Machine-learning estimates, not calculations

hexagonal K3As(0001)/orthorhombic Li2PdO2(011) by ML-r²SCAN+rVV10 -> work of separation 0.68 J/m²
TaN(11-20) [P-62m]/L12 NbRh3(100) by ML-r²SCAN+rVV10 -> work of separation 3.7 J/m²